Values estimated by a neural network for known or invented materials:

We ran ML-r2SCAN+rVV10 on monoclinic Bi4Ca3Sc2 (No. 12) and found that its shear elastic modulus is 18.1 GPa.
We ran ML-r2SCAN+rVV10 with HSE06 band edges on a fcc Co (111)/orthorhombic CuSbS2 (001) Schottky contact (remark: this method failed a lab check) and found that its Schottky barrier to the conduction band is 0.60 eV.